Machine-learning estimates, not calculations

Within ML-predicted HSE06, substitutional Nb on the Hf site and a single Zr atom replacing Hf on neighbouring sites in monoclinic HfO2 (remark: shallow levels aren't counted) is found to have a distance of the 0/-1 level below the conduction band of 1.19 eV.